# Learned estimates of DFT results for possibly hypothetical materials (not first-principles results)

formula; space group; theory; remark; result
orthorhombic Tb2PmTi9Mo3; #46; ML-r2SCAN; -; bulk modulus 98 GPa
amorphous Bi36Nb33Ti24Ca7 oxide; -; ML-r2SCAN+rVV10; a learned potential made the glass; formation energy -2.5 eV/atom